Rough figures, taken from calculations and perturbed at random.

The value we adopt for the approximate HSE06 with spin–orbit coupling barrier height for holes going from AlAs0.0625Sb0.9375 to GaAs0.3125Sb0.6875 of an AlAs1−xSbx (x = 0.9375)/GaAs1−xSbx (x = 0.6875) heterostructure on a (001) InAs substrate is -0.4 eV.
The approximate HSE06 with spin–orbit coupling barrier height for holes going from GaAs to AlP0.6875Sb0.3125 for a gallium arsenide/AlP1−xSbx (x = 0.3125) heterostructure on a (001) GaAs substrate is about 0.2 eV.
In this work, the barrier height for holes going from ZnS0.75Te0.25 to Ge for a ZnS1−xTex (x = 0.25)/germanium heterostructure on a (110) Ge substrate at the approximate HSE06 with spin–orbit coupling level is -1.39 eV.
As for an InxGa1−xP (x = 0.8125)/In0.75Al0.25As0.0625P0.9375 heterostructure on a (110) InP substrate, the barrier height for holes going from In0.8125Ga0.1875P to In0.75Al0.25As0.0625P0.9375 with approximate HSE06 with spin–orbit coupling comes out at 0.24 eV.
The approximate dielectric-dependent hybrid with spin–orbit coupling data give the barrier height for holes going from KTaO3 to LaAl0.75Lu0.25O3 for a potassium tantalate/LaAlxLu1−xO3 (x = 0.75) heterostructure on a (001) SrTiO3 substrate as about -0.40 eV.
Here the barrier height for holes going from β-Al1.5In0.5O3 to β-Al1.25In0.5Ga0.25O3 for β-Al1.5In0.5O3/β-Al1.25In0.5Ga0.25O3 on β-Ga2O3(001) (remark: this method failed a lab check: barrier for holes) is given by approximate dielectric-dependent hybrid with spin–orbit coupling as about -0.12 eV.
Based on approximate dielectric-dependent hybrid with spin–orbit coupling, the barrier height for holes going from β-AlIn0.5Ga0.5O3 to β-Al0.5In0.25Ga1.25O3 for a β-AlInxGa1−xO3 (x = 0.5)/β-Al0.5In0.25Ga1.25O3 heterostructure on a (010) β-In0.25Ga1.75O3 substrate (remark: this method failed a lab check: barrier for holes) is estimated at -0.17 eV.
In the approximate HSE06 with spin–orbit coupling description of a germanium/AlxGa1−xAs (x = 0.75) heterostructure on a (110) GaAs0.5P0.5 substrate, the barrier height for holes going from Ge to Al0.75Ga0.25As is 1.08 eV.
